Approximate values: calculated results with some random noise added.

The approximate r2SCAN+rVV10 with HSE06 band edges value of the electron barrier from the lower sheet into the upper for monolayer ZrNCl stacked on monolayer MoS2 is about -0.42 eV.
With exchange and correlation described by approximate r2SCAN+rVV10 with HSE06 band edges, the electron barrier from the lower sheet into the upper for monolayer In2Se3-up stacked on monolayer BiTeI is -0.79 eV.
Q: What is the approximate r2SCAN+rVV10 with HSE06 band edges electron barrier from the lower sheet into the upper for HfSe3 on GaSe? A: -1.1 eV.
Approximate r2SCAN+rVV10 with HSE06 band edges predicts the electron barrier from the lower sheet into the upper for monolayer HfSSe stacked on monolayer MoSe2 to be -1.0 eV.
